None of the values below was calculated or measured; each is a machine-learned estimate of what the named method would yield. Some random noise has been added.

Within estimated HSE06, the pair binding strength (energy by which the neutral pair lies below its separate neutral constituents) for the Li_Si substitutional defect in the first coordination shell of the Ni_Si substitutional defect in SiGe, ordered as zinc blende (the real alloy is random) comes to about 0.7 eV.
For reference, the estimated HSE06 complex binding energy (sum of the two neutral formation energies minus that of the neutral pair) for Cl on the Ge sublattice as a nearest neighbour of the Ga-on-Ge substitution in Ge is 1.4 eV.
The estimated HSE06 data give the defect-pair binding energy (all species neutral, positive for attraction) for SiGe with Cu substituting for Ge sitting right next to a single B atom replacing Ge as 0.19 eV.
With the estimated HSE06 functional, the neutral-pair binding energy for the nearest-neighbour pair of the N interstitial and a single Zn interstitial in silicon works out to 2.1 eV.
Estimated HSE06 puts the neutral-pair binding energy for Co on the Si sublattice and substitutional Ag on the Si site side by side in SiGe, ordered as zinc blende (the real alloy is random) at 0.7 eV.
When a single Mn interstitial added to a vacancy whose nearest neighbours include one P in germanium is treated with estimated HSE06, the neutral-interstitial binding energy is 3.9 eV.
Modelling the N3V complex in germanium with estimated HSE06, one finds that the overall cluster binding energy (all species neutral, positive when more stable than the fully separated parts) is 5.2 eV.
If you need the binding energy (drop in energy from two distant neutral defects to one neutral pair) for a defect pair in SiGe (F-43m) with one Co atom in an interstitial position next to the Co interstitial, estimated HSE06 gives about 0.8 eV.
As for the Al4V complex in silicon with the Au_i defect attached, the interstitial binding energy (relative to the existing neutral cluster and a distant neutral interstitial, positive if bound) with estimated HSE06 comes out at 3.9 eV.
If you need the association energy (energy released on pairing, with all species neutral) for a substitutional W atom and the Ti interstitial on neighbouring sites in silicon, estimated HSE06 gives 2.4 eV.
